Surrogate-model predictions

| Crystal | Symmetry | Case | Functional | Remark | Result |
|---|---|---|---|---|---|
| wurtzite AlN | - | calcium at an aluminum site paired with tin at an aluminum site | ML-predicted HSE06 | - | binding energy (positive if they attract) (Ca_Al(0) + Sn_Al(+1) → Ca_Al–Sn_Al(+1)) 0.16 eV |
| α-quartz SiO2 | P3221 | Sn-on-Si substitution in the first coordination shell of an empty Si lattice site | ML-estimated HSE06 | shallow levels aren't counted | ε(0/-1) − E_V 3.19 eV |